All results below come from a machine-learned surrogate that estimates what the named method would give; none is a calculation or measurement. Some random noise has been added.

Within the estimated HSE06 approximation, the neutral binding energy (referenced to the two isolated neutral defects, positive if pairing is favoured) for a substitutional Cl atom and substitutional Mn on the Si site on neighbouring sites in silicon takes the value 2.0 eV.
In the case of a complex of N on a host lattice site and an extra Cl atom between lattice sites at nearest-neighbour separation in germanium, the binding energy (neutral pair relative to its separate neutral parts, positive if bound) from estimated HSE06 is 1.87 eV.
For the pairing energy (isolated neutral defects minus neutral pair, positive if bound) of a complex of one O atom in an interstitial position and a single S atom replacing Si at nearest-neighbour separation in SiGe, ordered as zinc blende (the real alloy is random), estimated HSE06 yields 1.1 eV.
The association energy (energy released on pairing, with all species neutral) that estimated HSE06 assigns to the nearest-neighbour configuration of an extra Ta atom between lattice sites and an extra F atom between lattice sites in SiGe (F-43m) is 1.26 eV.
With the estimated HSE06 functional, the pairwise binding energy for substitutional Ag on the Si site and Co substituting for Si side by side in SiGe (F-43m) (remark: all defects neutral) works out to 0.5 eV.
In this work, the association energy (energy released on pairing, with all species neutral) for Mo substituting for Si next to B occupying one Si site in Si (Fd-3m) at the estimated HSE06 level is 0.6 eV.
If you need the total cluster binding energy for a single MgPV defect in silicon (remark: all defects neutral), estimated HSE06 gives 4.20 eV.
The entry for the Cl_i defect with a single Fe interstitial as its nearest neighbour in silicon records the estimated HSE06 neutral complex binding energy as about 0.34 eV.
